Surrogate-model predictions

{"formula": "monoclinic HfO2", "case": "Sc on Hf's site next to interstitial Cr", "xc": "ML-predicted HSE06", "binding energy (Fermi level at mid-gap) [eV]": 0.79}
{"formula": "germanium", "case": "vacancy on the Ge site beside Na substituting for Ge", "xc": "surrogate HSE06", "remark": "shallow levels aren't counted", "-2/-3 level relative to the VBM [eV]": 0.61}
{"formula": "zircon-type HfSiO4", "case": "Ge_Hf-Na_Si pair", "xc": "ML-predicted HSE06", "binding energy in the neutral charge state [eV]": 1.42}
{"formula": "β-Ga2O3", "case": "Cu on Ga's site next to interstitial Ga", "xc": "ML-estimated HSE06", "energy gain upon Cu_Ga(-1) + Ga_i(+3) → Cu_Ga–Ga_i(+2) [eV]": 2.5}
{"formula": "HfZrO4", "sg": "Pc", "case": "As substituting for O paired with an extra, interstitial Fe atom, an ordered alloy", "xc": "ML-HSE06", "remark": "shallow levels aren't counted", "E_C − ε(0/-1) [eV]": 1.72}
{"formula": "zinc-blende InP", "case": "nearest-neighbour pair of the Se-on-P substitution and the Ta-on-In substitution", "xc": "surrogate HSE06", "remark": "shallow levels aren't counted", "ε(+3/+2) above the valence band maximum [eV]": 0.4}
{"formula": "α-quartz SiO2", "case": "Y replacing a Si atom beside F on the O site", "xc": "surrogate HSE06", "remark": "shallow levels aren't counted", "thermodynamic charge transition level (+2/+1) from the valence band [eV]": 0.09}
{"formula": "bixbyite In2O3", "sg": "Ia-3", "case": "nearest-neighbor pair of a N interstitial and Al replacing an In atom", "xc": "estimated HSE06", "remark": "shallow levels aren't counted", "+2/+1 level relative to the VBM [eV]": 1.44}
{"formula": "hexagonal La2O3", "case": "extra, interstitial copper atom beside hafnium on the lanthanum site", "xc": "surrogate HSE06", "fixed-charge binding energy for Hf_La(+1) + Cu_i(+2) → Hf_La–Cu_i(+3) [eV]": 0.24}
{"formula": "beta-silicon nitride", "sg": "#176", "case": "defect pair of a substitutional P impurity at the N site and a vanadium interstitial", "xc": "ML-predicted HSE", "E_b (positive means attraction) for (P(N)-vanadium(i))• formed from P(N)× + vanadium(i)• [eV]": 0.7}
{"formula": "zinc-blende GaAs", "case": "complex of Sc replacing a Ga atom and a C interstitial", "xc": "estimated HSE06", "remark": "shallow levels aren't counted", "thermodynamic +2/+1 level above the valence band [eV]": 0.02}
{"formula": "YOF", "sg": "R-3m", "case": "As interstitial, q = +5, rhombohedral", "xc": "ML-estimated HSE06", "migration barrier [eV]": 2.48}
{"formula": "bulk 2H-WS2", "case": "nearest-neighbour configuration of Ni at an interstitial site and the Cl_i defect", "xc": "ML-HSE06", "remark": "shallow levels aren't counted", "0/-1 charge-state transition energy above the VBM [eV]": 1.24}
{"formula": "rhombohedral perovskite LaAlO3", "case": "nearest-neighbour configuration of an extra H atom between lattice sites and Li at an interstitial site", "xc": "ML-estimated HSE06", "stabilization energy of the pair in H_i(+1) + Li_i(+1) → H_i–Li_i(+2) [eV]": 0.04}
{"formula": "TiO2", "sg": "I41/amd", "case": "interstitial Fe diffusion, anatase, charge +2", "xc": "ML-r2SCAN", "migration energy [eV]": 0.88}
{"formula": "wurtzite AlN", "case": "first-neighbour pair formed by a vacancy left by a missing Al atom and the Ag_Al substitutional defect", "xc": "ML-estimated HSE06", "remark": "shallow levels aren't counted", "-1/-2 ionization level above the VBM [eV]": 2.42}